Machine-learning estimates, not calculations

Formula	Symmetry	Case	Functional	Result
monoclinic hafnium oxide	P2_1/c	interstitial Pd diffusion, neutral	surrogate r²SCAN	migration barrier 2.35 eV
α-Al2O3	R-3c	Fe on Al's site next to O on Al's site	ML-predicted HSE	pairing energy (> 0 is attractive) for EF at the VBM -0.98 eV